Machine-learning estimates, not calculations

Task: estimate the ML-predicted hybrid DFT (HSE06) result for a pair made of substitutional lanthanum and substitutional nitrogen in silicon-I.
Answer: pair binding energy for Fermi energy at the conduction band edge (energy cost of separating the pair) 1.68 eV

Q: What does surrogate DFT (r2SCAN) give for copper diffusing interstitially in zinc blende boron nitride in F-43m (neutral charge state)?
A: The migration barrier is 0.63 eV.

Q: What does ML-hybrid DFT (HSE06) give for As on Ga's site next to La on Ga's site in InGaZnO4 in P2/m (an ordered alloy) (remark: shallow levels aren't counted)?
A: The (0/2+) transition level above the valence band is 2.71 eV.

Q: What does ML-DFT (r2SCAN) give for v(C)-mediated S(C) diffusion in rock salt tantalum carbide in Fm-3m?
A: The migration barrier is 3.59 eV.

Q: What does ML-estimated hybrid DFT (HSE06) give for a pair made of aluminum on the gallium site and silicon on the arsenic site in ZB gallium arsenide?
A: The pair binding energy for Al(Ga)[0] + Si(As)[−] + h⁺ -> (Al(Ga)–Si(As))[0] (energy cost of separating the pair) is -0.09 eV.

Q: What does estimated hybrid DFT (HSE06) give for a pair made of hafnium on the gallium site and a missing nitrogen atom in wurtzite gallium nitride in P63mc?
A: The pair binding energy for Hf(Ga)[+] + v(N)[0] -> (Hf(Ga)–v(N))[+] (energy cost of separating the pair) is 0.38 eV.

Q: What does ML-predicted hybrid DFT (HSE06) give for a pair made of aluminum on the titanium site and rhenium on the titanium site in anatase (titanium dioxide)?
A: The pair binding energy for Al(Ti)[−] + Re(Ti)[0] -> (Al(Ti)–Re(Ti))[−] (energy cost of separating the pair) is 0.06 eV.

Task: estimate the surrogate hybrid DFT (HSE06) result for a pair made of fluorine on the oxygen site and hafnium on the copper site in cuprite cuprous oxide (remark: shallow levels aren't counted).
Answer: (0/+) donor level below the conduction band 1.78 eV